Surrogate-model predictions

monoclinic Ga2O3, Cl on O's site next to interstitial Li by ML-predicted HSE06 → binding energy of the neutral pair -0.35 eV
monoclinic HfO2, W on Hf's site next to interstitial Na by surrogate HSE06 → binding energy (positive if they attract) (W_Hf(+2) + Na_i(+1) → W_Hf–Na_i(+3)) -0.21 eV
4H-SiC (space group P63mc), F replacing a C atom paired with a C interstitial by ML-HSE06 → energy lowering upon pairing, F_C(+1) + C_i(-1) → F_C–C_i(0) 4.67 eV